Estimated by a model fitted to DFT

* zinc-blende SiGe, P_Ge substitution paired with interstitial Fe, an ordered alloy: surrogate HSE06 stabilization energy of the pair in P_Ge(+1) + Fe_i(+1) → P_Ge–Fe_i(+2) -0.3 eV
* α-quartz SiO2 [P3221], first-neighbour pair formed by the O interstitial and Na at a site normally held by Si: estimated HSE06 binding energy of the pair in charge state +1 3.09 eV
* ZnTe [F-43m], substitutional Ca on the Zn sublattice paired with N on the Te site: ML-HSE06 neutral complex dissociation energy 0.57 eV
* monoclinic HfO2 [P21/c], Cd on the Hf sublattice adjacent to La substituting for Hf: ML-estimated HSE06 complex binding energy, Cd_Hf(0) + La_Hf(-1) → Cd_Hf–La_Hf(-1) 0.96 eV
* MgO [Fm-3m], Cu substituting for Mg paired with substitutional Lu on the Mg site at nearest-neighbour distance: ML-HSE06 fixed-charge binding energy for Cu_Mg(+1) + Lu_Mg(+1) → Cu_Mg–Lu_Mg(+2) -0.29 eV
* wurtzite GaN, nearest-neighbour pair of substitutional Nb on the Ga site and the Ca-on-Ga substitution: ML-estimated HSE06 binding energy (positive if they attract) (Fermi level at the valence band's top) 0.71 eV
* silicon, Te-on-Si substitution as a nearest neighbour of Cu at a site normally held by Si: ML-HSE06 energy lowering upon pairing, Cu_Si(-1) + Te_Si(+2) → Cu_Si–Te_Si(+1) 1.74 eV
* monoclinic ZrO2, iron on the zirconium site paired with lithium on the zirconium site: ML-estimated HSE06 complex binding energy, Fe_Zr(0) + Li_Zr(-1) → Fe_Zr–Li_Zr(-1) 0.64 eV
* β-Ga2O3, C interstitial beside Ti in place of one Ga atom: ML-predicted HSE06 energy released by the reaction Ti_Ga(+1) + C_i(+1) → Ti_Ga–C_i(+2) -0.49 eV
* zinc-blende InP, nearest-neighbor pair of interstitial Ni and Be on the In site: ML-predicted HSE06 complex binding energy with E_F at the valence band's top 1 eV
* 4H-SiC [P63mc], nearest-neighbor pair of Te at a C site and Se replacing a Si atom: ML-estimated HSE06 binding energy (positive if they attract) (Se_Si(0) + Te_C(+2) → Se_Si–Te_C(+2)) 0.91 eV
* bixbyite Y2O3, one K atom in an interstitial position as a nearest neighbour of one B atom in place of a host Y atom: ML-HSE06 binding energy of the complex formed via B_Y(-2) + K_i(0) → B_Y–K_i(-2) 1.37 eV